Machine-learning estimates, not calculations

Compound & Theory & Ideal work of separation [J/m²] \\
\hline
HfSiO$_4$ (100) [I4$_1$/amd] on TbPO$_4$ (100) [I4$_1$/amd] & surrogate r2SCAN+rVV10 & 2.02 \\